C16H13BrAs2S (space group P-1) by ML-r²SCAN+SOC → r2SCAN+SOC band gap 2.80 eV
Ti4Co5Bi (space group P4/mmm) by ML-DFT-r2SCAN → elastic stiffness C13 95 GPa
Ba3Zr2Te6N13 (space group R-3m) by ML-DFT-r2SCAN → elastic modulus (E) 62 GPa
Cu2Fe2TeO3 (space group C2), absolute temperature 300 K by ML-DFT-r2SCAN → phonon frequency at which cumulative κ_lat reaches 90% of the total 121 cm⁻¹
HfGe (space group Fm-3m) by ML-DFT-r2SCAN → fraction of incident sunlight absorbed by an opaque specimen 48.8 %
TaNbCr6 (space group P4/mmm) by ML-DFT-r2SCAN → interband contribution to ε2 at 0.75 eV 21.5
Rb2LiRhF6 (space group Fm-3m) by ML-DFT-r2SCAN → volumetric mass density 4.71 g/cm^3
Sr2TeI2 (space group R-3m) by ML-r²SCAN+rVV10 shifted to the HSE06 gap → static index of refraction (electronic only) 2.05